Machine-learning estimates, not calculations

orthorhombic AlO₂H(100) on top of cubic GaSb(110) was studied in ML-r2SCAN+rVV10, where its work of separation equals 0.2 J/m².
CuAu-type NbIr(110) on top of cubic MgAu(110) was studied in ML-r2SCAN+rVV10, where its work of separation equals 3 J/m².
Pm-3m YPt3(110) on Fm-3m NaF(100) was studied in ML-r2SCAN+rVV10 (remark: this method failed a lab check: work of separation), where its work of separation equals 0.7 J/m².
L12 ThRh₃(100) on top of rhombohedral MoB₂(10-11) was studied in ML-r2SCAN+rVV10, where its work of separation equals 5.5 J/m².
monoclinic NbAs₂(20-1) on top of hexagonal CaIn₂P₂(0001) was studied in ML-r2SCAN+rVV10 (remark: this method failed a lab check: work of separation), where its work of separation equals 1.9 J/m².
hexagonal Be(10-11) on top of orthorhombic PdP₂O₆(210) was studied in ML-r2SCAN+rVV10 (remark: this method failed a lab check: work of separation), where its work of separation equals 2.3 J/m².
orthorhombic Nb₅B₆(010) on top of cubic LaNi₂(100) was studied in ML-r2SCAN+rVV10, where its work of separation equals 3.6 J/m².
monoclinic Nb₂Se(001) on top of monoclinic Ga₂S₃(010) was studied in ML-r2SCAN+rVV10 (remark: this method failed a lab check: work of separation), where its work of separation equals 0.6 J/m².
Pnnm CaCl2(110) on Pa-3 MgSe2(110) was studied in ML-r2SCAN+rVV10, where its work of separation equals 0.7 J/m².
Pm-3m RuAl(100) on I41/amd TbPO4(110) was studied in ML-r2SCAN+rVV10 (remark: this method failed a lab check: work of separation), where its work of separation equals 1.4 J/m².
Within ML-r2SCAN+rVV10, cubic perovskite RbCaF₃(110) on top of half-Heusler DyNiSb(110) is found to have a work of separation of 1.3 J/m².
Within ML-r2SCAN+rVV10, CuAu-I-type MnPt(101) on top of hexagonal SrPd₅(0001) is found to have a work of separation of 3.7 J/m².
Within ML-r2SCAN+rVV10, orthorhombic Sr₂PdO₃(001) on top of hexagonal GaS(0001) is found to have a work of separation of 0.4 J/m².
Within ML-r2SCAN+rVV10, face-centered cubic Pd(111) on top of tetragonal MgF₂(100) (remark: this method failed a lab check: work of separation) is found to have a work of separation of 0.5 J/m².
Within ML-r2SCAN+rVV10, cubic Ir(100) on top of Co2Si-type Ni₂Ge(100) is found to have a work of separation of 4.1 J/m².
Within ML-r2SCAN+rVV10, D8m W₅Si₃(101) on top of rhombohedral HgIn(01-12) is found to have a work of separation of 2.1 J/m².
CaF2-type NiSi₂(111) on top of α-Ta(110) was studied in ML-r2SCAN+rVV10, where its work of separation equals 3.9 J/m².
trigonal Ta₂C(10-10) on top of cubic NaF(100) was studied in ML-r2SCAN+rVV10 (remark: this method failed a lab check: work of separation), where its work of separation equals 1.3 J/m².
Within ML-r2SCAN+rVV10, Fm-3m YH2(111) on Fd-3m YPt2(100) is found to have a work of separation of 2.2 J/m².
α-W(100) on top of orthorhombic CsCuO(010) was studied in ML-r2SCAN+rVV10 (remark: this method failed a lab check: work of separation), where its work of separation equals 0.6 J/m².
Within ML-r2SCAN+rVV10, R-3m LiPb(01-12) on I4/mmm Pr2O2Te(103) (remark: this method failed a lab check: work of separation) is found to have a work of separation of 0.7 J/m².
cubic BaMoO₃(100) on top of tetragonal TiGa₃(112) was studied in ML-r2SCAN+rVV10, where its work of separation equals 2 J/m².
Pm-3m VTc(110) on P63/mmc Pt2Si3(0001) was studied in ML-r2SCAN+rVV10, where its work of separation equals 4 J/m².
AgMg(110) on N-ended TaN(11−21) (ε-TaN structure) was studied in ML-r2SCAN+rVV10 (remark: this method has passed no lab check, and failed one on pairs that react), where its work of separation equals 2 J/m².
Within ML-r2SCAN+rVV10, tetragonal CoSn₂(110) on top of tetragonal YSi₂(103) is found to have a work of separation of 1.7 J/m².
Within ML-r2SCAN+rVV10, P-62m TaN(11-20) on Fm-3m SnTe(100) (remark: this method failed a lab check: work of separation) is found to have a work of separation of 0.8 J/m².
Al₃Sc(111) bonded to CaWO₄(112) was studied in ML-r2SCAN+rVV10 (remark: this method failed a lab check: a work of adhesion's change between two substrates), where its work of separation equals 0.9 J/m².
cubic Nb₃Al₂C(110) on top of hexagonal Ti₃Se₄(10-10) was studied in ML-r2SCAN+rVV10, where its work of separation equals 2.1 J/m².
cementite-type Cr₃C(011) on top of hexagonal Nb₂AlC(0001) was studied in ML-r2SCAN+rVV10, where its work of separation equals 5.3 J/m².
orthorhombic AuSn₄(010) on top of cubic ScPtSb(110) was studied in ML-r2SCAN+rVV10 (remark: this method failed a lab check: work of separation), where its work of separation equals 1.4 J/m².
Within ML-r2SCAN+rVV10, P63/mmc BN(0001) on F-43m GaP(111)B is found to have a work of separation of 0.3 J/m².
Within ML-r2SCAN+rVV10, Pt(001) on Al-ended Ti2AlC(0001) (211 MAX structure) (remark: this method has passed no lab check, and failed one on pairs that react) is found to have a work of separation of 5.7 J/m².